At the ML-r2SCAN+U level, the (100) surface of Cu(OH)Br [P41212] (from the bulk band edges) shows an electron affinity of 5.20 eV.
According to ML-r2SCAN+rVV10, a (100)-oriented tetragonal KGaTe2 surface [I4/mcm] (from the bulk band edges) has an electron affinity of 4.50 eV.
According to ML-hybrid DFT (HSE06), the (11-20) surface of Li8GeO6 [P63cm] (from the bulk band edges) has an electron affinity of 0.37 eV.
At the ML-hybrid DFT (HSE06) level, a (110)-oriented orthorhombic Ca2Sn surface (from the bulk band edges) shows an electron affinity of 2.39 eV.